| compound | method | remark | result |
|---|---|---|---|
| a-Ta0.85Hf0.08Nb0.07O2.46 | ML-r2SCAN | a learned potential made the glass | static relative permittivity εr 19.3 |
| bcc W (110) on Ga2AsP (100) [zincblende (110)] | ML-r²SCAN+rVV10 with HSE06 band edges | this method failed a lab check | barrier height ΦBn 0.67 eV |
| In0.0625Ga0.9375As0.6875Sb0.3125/GaAs0.6875P0.3125 heterojunction, strained to In0.625Al0.375As (001) | ML-HSE06 + spin-orbit coupling | this method failed a lab check | valence band step from the second layer to the first layer 0.18 eV |
| crystalline CaTaN2 on amorphous ZrO2 with 4.5 O/nm² between them | ML-r2SCAN | a learned potential made the glass | W_sep (unrelaxed) 4.37 J/m² |